# Surrogate-model predictions for known or invented materials (not calculations)

| crystal | space group | functional | hole mass [m_e] |
|---|---|---|---|
| V8Mg8O21 | P21 | ML-r2SCAN+U | 14 |
| C10H6Cl3TiO2S | P-1 | ML-r2SCAN+rVV10 | 13 |